ML-DFT (r2SCAN) gives monoclinic Ba₁₂Ta₄AlSbO₂₆ in C2/c a hole-polaron mass m_pol of 10.8 m0.